The (001) surface of MgEuI₄ (P2/m) was studied in ML-r2SCAN+rVV10, where its valence band maximum below the vacuum level equals 3.9 eV.
The (110) surface of Mg₆SiN₂Se (Fm3̄m) was studied in ML-r²SCAN, where its valence band maximum below the vacuum level equals 3.2 eV.
The (114) surface of Mg2Cd2Te3Se (P-4m2) was studied in ML-r2SCAN+rVV10, where its valence band maximum below the vacuum level equals 5.9 eV.
The (101̄2) surface of CsNiH₃ (P6₃/mmc) was studied in ML-r²SCAN, where its valence band maximum below the vacuum level equals 3.1 eV.
The (110) surface of Ra₅HfO₄(BO₃)₂ (Pnma) was studied in ML-r2SCAN+U, where its valence band maximum below the vacuum level equals 3.7 eV.
The (110) surface of MnZrO₃ (P1̄) was studied in ML-r2SCAN+U, where its valence band maximum below the vacuum level equals 5.2 eV.
Within ML-r2SCAN+rVV10, the (100) surface of C13H24N2O (P2/c) is found to have a valence band maximum below the vacuum level of 4.7 eV.
The (101) surface of PtO₂ (I4₁/amd) was studied in ML-GGA-PBEsol, where its valence band maximum below the vacuum level equals 6.6 eV.